Estimated by a model fitted to DFT

ML-estimated r2SCAN+rVV10 run on Pm-3m YMg(100) grown on P6₃/mmc niobium gallium carbide (0001) finished: work of separation per unit area = 2.99 J m-2
ML-estimated r2SCAN+rVV10 run on P4₂/mnm dititanium nitride (110) grown on P4₂/mnm tin dioxide (110) (remark: this method failed a lab check: work of separation) finished: work of separation per unit area = 4.03 J m-2